Neural-network predictions for real and hypothetical materials:

[ML-r2SCAN] Co4 In1 Mg5 Ni3 in P4/mbm, #127: magnetic moment = 0.15 μ_B/atom
[ML-r2SCAN] Al4 Hf3 Ti2 in C2/m, #12: magnetic moment = 0.00 μ_B/atom